Estimates, from a fitted model

For each compound: ML-estimated band gap [electron-volts]; ML-estimated bulk modulus [gigapascals]; ML-estimated characteristic Debye temperature [K]
Rb₀.₈₅Cs₀.₁₅SnAgS₃: 2.22, 22.8, 175
Mn4As2Cl3: 2.19, 33.4, 234
Ag₆RbSb₃Se₈: 1.24, 27.4, 139
Sr0.1Ca0.9FeO2: 2.22, 100, 430
cesium rubidium silver iodide (Cs₀.₇₅Rb₀.₂₅Ag₂I₃): 3.24, 10.5, 91.8
BiF₀.₄₆Br₀.₅₄: 0.58, 31.8, 124
CuSe₀.₉Si₀.₁O₃: 2.65, 54, 354
potassium zirconium silver selenide (KZrAgSe₃): 1.22, 35.1, 187
aluminum antimonide (Al₆Sb₇): 1.58, 58, 290
cesium iron silver chloride (Cs₂FeAgCl₆): 1.91, 27.0, 176
magnesium yttrium silver sulfide (MgYAgS₃): 2.74, 63, 292
NiSi₃P₃: 1.14, 103, 558
ZnSb2Se4: 1.13, 28.0, 173
K7Si2Sn6F27: 5.13, 22.5, 229
Al₁.₉₉Ge₀.₀₁O₃: 8.56, 252, 1026
niobium thallium fluoride (Nb₂Tl₂F₉): 2.65, 23.8, 178
Cs₂Ba₀.₁Sn₀.₉As₂Se₉: 1.63, 16.1, 148
zinc hafnium nitride (ZnHfN₂): 2.69, 187, 412
SbSCl₀.₇₆I₀.₂₄: 2.07, 23.2, 172
Al0.51Ga0.49N: 4.57, 207, 751
strontium copper selenide (Sr₅CuSe₆): 2.45, 48.3, 246
Cs₂SnI₀.₅Cl₅.₅: 3.48, 10.8, 129
CuAl0.43Ga0.57Te2 (I-42d): 1.54, 52, 229
lithium bismuth selenide (LiBiSe₂): 0.21, 40.4, 204
strontium europium oxide (SrEu₂O₄): 3.54, 118, 359
potassium titanium telluride (K₃Ti₃Te₁₁): 0.48, 23.6, 159
potassium niobium nitride (K₄NbN₃): 2.20, 35.4, 266
VInSe4: 0.86, 28.6, 175
Te₄GeHg₂: 0.57, 31.9, 145
Sr₃P₃BrSe₁₀: 2.39, 29.8, 196
magnesium aluminum selenide (MgAl₂Se₄): 3.46, 44.3, 265
Co₂NaP₃O₁₀: 3.99, 74, 523